Approximate values: calculated results with some random noise added.

The approximate r2SCAN prediction for the (2 0 -1) in-plane migration barrier (upper bound) of indium diffusing interstitially in Al2O3 (C2/m, no. 12, θ-phase, 3+ charge state) (remark: The r2SCAN search in the smaller supercell gave a path whose top lies 0.5 eV above this path's highest saddle in that same cell; In r2SCAN a form with the displaced host atom further from the guest, or the host further rearranged, lies up to 0.5 eV below the lowest compact form; The r2SCAN search in 100 sites also met a path whose top is at only about 0.8 eV) is 2.2 eV.
Next is vanadium diffusing interstitially in CSi (P63mc, no. 186, 4H, 2+ charge state, unpaired electrons: 3), where approximate r2SCAN puts the migration barrier ΔE_m in all three dimensions (upper limit) at 3.85 eV.
The table lists the approximate r2SCAN migration barrier ΔE_m in all three dimensions (upper limit) for Sc migration by the vacancy mechanism in GaN (P63mc, wurtzite, on Ga's site, paired with a vacancy of Ga, charge -3) as about 2.31 eV.
The value we adopt for the approximate r2SCAN migration barrier ΔE_m in all three dimensions (upper limit) of fluorine diffusing interstitially in HfO4Si (I41/amd, no. 141, zircon-type, 1+ charge state) is 1.6 eV.
The approximate r2SCAN prediction for the migration barrier ΔE_m in all three dimensions (upper limit) of hydrogen diffusing interstitially in Se2W (P63/mmc, no. 194, bulk 2H, 1+ charge state) is about 1.44 eV.
Using approximate r2SCAN, we find that the migration barrier ΔE_m in all three dimensions (upper limit) for potassium diffusing interstitially in FOY (R-3m, no. 166, rhombohedral, 1+ charge state) is 3.75 eV.
Within approximate r2SCAN, the migration barrier ΔE_m in all three dimensions (upper limit) for migration of the As_Si–V_Si pair in NiSi (Pnma, no. 62, orthorhombic) comes to about 2.05 eV.
Evaluating the migration barrier ΔE_m in all three dimensions (upper limit) for migration of the Ge_Ta–V_Ta pair in NTa (P-6m2, no. 187, WC-type) with approximate r2SCAN gives about 4.60 eV.
Approximate r2SCAN predicts the migration barrier ΔE_m in all three dimensions (upper limit) for vanadium diffusing interstitially in Ga2O3 (C2/m, no. 12, β-phase, 3+ charge state, unpaired electrons: 2) (remark: In r2SCAN a form with the displaced host atom further from the guest, or the host further rearranged, lies up to 0.2 eV below the lowest compact form) to be 1.04 eV.
At the approximate r2SCAN level, the (2 0 1) in-plane migration barrier (upper bound) for potassium diffusing interstitially in Ga2O3 (C2/m, no. 12, β-phase, 1+ charge state) is 1.79 eV.
In the approximate r2SCAN description of tungsten diffusing interstitially in HfO2 (Pca21, no. 29, polar orthorhombic, 6+ charge state), the (0 1 0) in-plane migration barrier (upper bound) is 2.66 eV.
